## interface of Sr0.5Pb0.5ZrO3 with BaSnO3, strained to BaSnO3 (001)
an ML model of a dielectric-dependent hybrid + SOC results
remark: this method failed a lab check
ΔE_c (second layer relative to the first layer): -2.61 eV

## Cd2 Mg1 Se4 Zn1 (No. 82), In_Mg
an ML model of the study of a defect (r²SCAN+rVV10, against HSE06's band edges, with one trapped carrier's self-interaction removed) results
remark: further charges may be stable
defect formation energy for a midgap Fermi level, minimized over the allowed atomic chemical potentials: -0.38 eV

## Hg1 In4 Se3 (No. 31)
ML-r²SCAN+rVV10 results
predicted bandgap energy: 0.00 eV

## Cr1 Li1 Ni2 O7 W1 (No. 2)
ML-r²SCAN+rVV10 results
formation energy from the elements: -1.97 eV atom⁻¹

## TaMoN/Si(110) stack
ML-r²SCAN results
interfacial energy: 0.43 J/m^2

## largely disordered Sb3Y/a-HfO2, with 4.5 O/nm² at the interface
ML-r²SCAN results
remark: a learned potential made the glass; this method failed a lab check
EWF: 4.28 eV

## LaMn4Al8 (I4/mmm)
ML-r²SCAN results
Drude plasma frequency: 2.55 eV

## aluminum monoselenide (No. 187), Se vacancy (V_Se) diffusion, path: the easiest
ML-r²SCAN on a learned potential's paths results
migration barrier E_m: 1.35 eV

## Er1 Nb6 Sn5 (No. 166)
ML-r²SCAN results
remark: 4f levels left out
predicted bandgap energy: 0.00 eV

## Co1 Si3 Th1 (No. 107)
ML-r²SCAN results
bulk resistivity at room temperature: 27.5 μΩ-cm

## Cd1 Mo1 Ni1 O23 Ta8 (No. 1)
ML-r²SCAN+U+rVV10 results
shear modulus: 87 GPa

## B8 Ca1 Ni1 Ta14 (No. 160)
ML-r²SCAN results
shear modulus: 126 GPa

## Pd(110)–GeSe monolayer interface
ML-r²SCAN+rVV10 with HSE06 band edges results
remark: this method failed a lab check
n-type Schottky barrier: 1.00 eV

## Br4 Li2 Sr1 (No. 65)
ML-r²SCAN results
bulk modulus K: 19.9 GPa

## B6 Dy5 O18 W1 (No. 2)
ML-r²SCAN results
m_e*: 3.6 m_e

## amorphous Zr32Si28Ta21Hf19 oxide
ML-r²SCAN results
remark: a learned potential made the glass
static relative permittivity ε_r: 13.8